Output of a DFT surrogate (not calculations).

Formula, Space group, Theory, Bulk modulus [GPa]
IrGaInAlK₄F₁₂, "Fm3̄m, cubic", ML-r2SCAN+rVV10, 73
Pd₂NbSc, "Amm2, orthorhombic", ML-DFT (PBEsol), 154
K₂GeOsAu₃Se, "Pnma, orthorhombic", ML-r2SCAN meta-GGA, 45.3
Co₈HfMg₃, "P3m1, trigonal", ML-r2SCAN meta-GGA, 136